{"compound": "amorphous Si54Y46 oxynitride with 40% N", "method": "ML-r²SCAN", "remark": "a learned potential made the glass", "formation energy [eV/atom]": -2.6}
{"compound": "a-Sb₁₂S₈Si₅As₇₅", "method": "ML-r2SCAN+D3", "remark": "a learned potential made the glass", "formation energy [eV/atom]": 0.0}
{"compound": "amorphous As26Ge17Te42Se15", "method": "ML-r2SCAN+D3", "remark": "a learned potential made the glass", "formation energy [eV/atom]": 0.1}
{"compound": "a-Si₂₃Sb₁₃S₆₄", "method": "ML-r2SCAN+D3", "remark": "a learned potential made the glass", "formation energy [eV/atom]": -0.5}
{"compound": "a-Si₂₀Se₄₈Te₃₂", "method": "ML-r2SCAN+D3", "remark": "a learned potential made the glass", "formation energy [eV/atom]": -0.2}
{"compound": "amorphous Al69Sb31 oxynitride with 19% N", "method": "ML-r²SCAN", "remark": "a learned potential made the glass", "formation energy [eV/atom]": -2.3}
{"compound": "a-Si₀.₆₈Ta₀.₁₈Al₀.₁₄O₁.₀₃₁N₀.₆₅₉", "method": "ML-r²SCAN", "remark": "a learned potential made the glass", "formation energy [eV/atom]": -2.1}
{"compound": "amorphous Al46Mg46As8 oxide", "method": "ML-r²SCAN", "remark": "a learned potential made the glass", "formation energy [eV/atom]": -2.9}
{"compound": "amorphous Nb76Si18Sc6 oxide", "method": "ML-r²SCAN", "remark": "a learned potential made the glass", "formation energy [eV/atom]": -2.7}
{"compound": "amorphous La45Si35Al20 oxide", "method": "ML-r²SCAN", "remark": "a learned potential made the glass", "formation energy [eV/atom]": -3.4}
{"compound": "a-Sb₂₈Se₇₂", "method": "ML-r2SCAN+D3", "remark": "a learned potential made the glass", "formation energy [eV/atom]": -0.1}
{"compound": "amorphous Al61Ta22Si17 oxide", "method": "ML-r²SCAN", "remark": "a learned potential made the glass", "formation energy [eV/atom]": -3.0}
{"compound": "a-La₀.₅₈Si₀.₃₆Y₀.₀₆O₁.₁₈₁N₀.₃₃₃", "method": "ML-r²SCAN", "remark": "a learned potential made the glass", "formation energy [eV/atom]": -3.0}
{"compound": "amorphous 74.2SiO₂–23.3Ta₂O₅–2.5Al₂O₃ (mol%)", "method": "ML-r²SCAN", "remark": "a learned potential made the glass", "formation energy [eV/atom]": -2.9}
{"compound": "a-Ga₃₁As₁₃S₅₆", "method": "ML-r2SCAN+D3", "remark": "a learned potential made the glass", "formation energy [eV/atom]": -0.5}
{"compound": "amorphous 43.9Al₂O₃–48.5SiO₂–7.6Y₂O₃ (mol%)", "method": "ML-r²SCAN", "remark": "a learned potential made the glass", "formation energy [eV/atom]": -3.1}